compound  symmetry  theory  total (electronic + ionic) dielectric constant
Fr2Be2(SO4)3  P213  ML-HSE06  5.99